Task: estimate the ML-r2SCAN shifted to the HSE06 gap result for orthorhombic cesium osmiamate (Pnma, #62).
Answer: refractive index at 589 nm (along c) 1.92

Q: What does ML-r2SCAN+U shifted to the HSE06 gap give for monoclinic Ba3Sr3Y2Fe4S16 (Cm, #8)?
A: The refractive index at 589 nm (along c) is 2.78.

Q: What does ML-r2SCAN+U shifted to the HSE06 gap give for monoclinic Na3Cr2MoS6O24 (P2/c, #13)?
A: The refractive index at 589 nm (along c) is 1.72.

Task: estimate the ML-r2SCAN+U shifted to the HSE06 gap result for hexagonal Li2CdBr4 (P-6, #174).
Answer: refractive index at 589 nm (along c) 1.88

Task: estimate the ML-r2SCAN shifted to the HSE06 gap result for monoclinic C10H10Cl2O3 (P2_1, #4).
Answer: refractive index at 589 nm (along c) 1.73

Task: estimate the ML-r2SCAN shifted to the HSE06 gap result for rhombohedral Cs6MoO6 (R-3, #148).
Answer: refractive index at 589 nm (along c) 2.01

Task: estimate the ML-r2SCAN+U shifted to the HSE06 gap result for trigonal NaCr(SO4)2 (P-3, #147).
Answer: refractive index at 589 nm (along c) 1.71

Q: What does ML-r2SCAN shifted to the HSE06 gap give for SrLa2Se2F4 (I4/mmm)?
A: The refractive index at 589 nm (along c) is 2.15.

Task: estimate the ML-r2SCAN shifted to the HSE06 gap result for KCdSb (P-6m2).
Answer: refractive index at 589 nm (along c) 2.82

Task: estimate the ML-r2SCAN+rVV10 shifted to the HSE06 gap result for CeMoP2O7F6 (Pm).
Answer: refractive index at 589 nm (along c) 1.86

Task: estimate the ML-r2SCAN shifted to the HSE06 gap result for trigonal DyGaTeO6 (P-31c, #163).
Answer: refractive index at 589 nm (along c) 1.87

Task: estimate the ML-r2SCAN shifted to the HSE06 gap result for orthorhombic LaBi3V4O16 (C222, #21).
Answer: refractive index at 589 nm (along c) 2.38